Output of a DFT surrogate for real and hypothetical materials.

amorphous Ge0.8La0.2S1.38N0.35 on 4H-SiC / ML-r2SCAN with hybrid band edges (remark: a learned potential made the glass; this method failed a lab check) / electron barrier 0.53 eV
Lu₀.₇Zr₀.₃O₁.₆₅–AlGaAs₂ interface / ML-r2SCAN with hybrid band edges (remark: a learned potential made the glass; this method failed a lab check) / electron barrier 1.25 eV
YSmO₃–In₂AsP interface / ML-r2SCAN with hybrid band edges (remark: a learned potential made the glass; this method failed a lab check; 4f levels left out) / electron barrier 2.64 eV
Tb₀.₈La₀.₂O₁.₅–GaN interface / ML-r2SCAN with hybrid band edges (remark: a learned potential made the glass; this method failed a lab check; 4f levels left out) / electron barrier 1.39 eV